Machine-learning estimates

According to ML-DFT-HSE06, Co3Ni2Ag2IrRu3Rh (space group P3) has an estimated band gap of 0.00 eV.